Machine-learning estimates, not calculations

Si3N4, interstitial Sn atom with charge +4, β-phase by surrogate HSE06 => migration barrier 0.55 eV
cubic BN, K atom at an interstitial site in the +1 charge state by estimated r2SCAN => long-range migration barrier 1.78 eV
ZnSe [F-43m], Hf_Zn–V_Zn complex in charge state 0, zinc-blende by estimated HSE06 => migration barrier 1.62 eV
NiSi, Ca_Ni + V_Ni complex, orthorhombic by surrogate r2SCAN => migration energy 2.54 eV
YOF [R-3m], mobile interstitial Sn [0], rhombohedral by ML-r2SCAN => activation energy for migration 1.63 eV
rhombohedral LiTaO3, +2 state of interstitial Se by ML-estimated HSE06 => migration barrier 1.35 eV
InGaAs2, F_As–V_As complex carrying total charge +1, ordered zinc-blende by estimated r2SCAN => diffusion barrier 2.29 eV
SiC, C-site Ba with an adjacent C vacancy in charge state +2, 3C by estimated r2SCAN => hopping barrier for long-range diffusion 4.98 eV
Au [Fm-3m], Br(Au) diffusing via V(Au), fcc by ML-estimated r2SCAN => kinetic barrier to long-range diffusion 0.53 eV
rutile GeO2, As atom at an interstitial site with charge +1 by estimated HSE06 => diffusion barrier 0.94 eV
wurtzite ZnO, Y_Zn–V_Zn complex in charge state -1 by estimated HSE06 => migration barrier 1.46 eV
WS2 [P63/mmc], Ge atom at an interstitial site in charge state 0, bulk 2H by estimated HSE06 => hopping barrier for long-range diffusion 0.98 eV
MgO [Fm-3m], niobium migration by the interstitial mechanism, rock-salt, charge +3 by surrogate r2SCAN => rate-limiting migration barrier 1.85 eV
LaAlO3 [R-3c], Nb migration by the interstitial mechanism, rhombohedral, charge +5 by ML-predicted r2SCAN => energy barrier for diffusion (excluding formation) 3.22 eV
zinc-blende GaAs, F_As-V_As pair [-1] by estimated r2SCAN => migration barrier 2.55 eV
YF3 [Pnma], interstitially diffusing Cr in charge state +2, orthorhombic by ML-estimated HSE06 => migration enthalpy 1.67 eV
Y2O3 [Ia-3], interstitial vanadium diffusion, bixbyite, +5 charge state by estimated DFT (r2SCAN) => migration barrier 1.85 eV
SiO2 [P3221], interstitial Nb diffusion, α-quartz, charge 0 by surrogate r2SCAN => migration barrier 0.77 eV
zinc-blende InP, -2 state of Re on the In site paired with a In vacancy by surrogate HSE06 => kinetic barrier to long-range diffusion 2.28 eV
HfO2, Fe(i) [+2], polar orthorhombic by ML-HSE06 => migration barrier 2.79 eV
AlAs [F-43m], migration of interstitial tin, zinc-blende, charge +4 by surrogate r2SCAN => migration enthalpy 2.22 eV
Nb [Im-3m], Pd(Nb) diffusing via V(Nb), bcc by surrogate r2SCAN => diffusion barrier 1.25 eV
GaSb [F-43m], Sn migration by the interstitial mechanism, zinc-blende, charge -2 by estimated r2SCAN => migration barrier 0.94 eV
Si [Fd-3m], Co migration by the interstitial mechanism, diamond-cubic, charge -1 by estimated HSE06 => migration enthalpy 0.36 eV